1. GaN/amorphous ZrxSn1−xO2 (x = 0.7) interface: ML-r²SCAN with hybrid band edges (remark: a learned potential made the glass; this method failed a lab check) conduction band discontinuity (barrier for electrons) 0.49 eV
2. InxGa1−xP (x = 0.375)–GaAs heterointerface, pseudomorphic on GaAs(110): ML-HSE06 with spin–orbit coupling (remark: this method failed a lab check) VBO (In0.375Ga0.625P − GaAs) -0.44 eV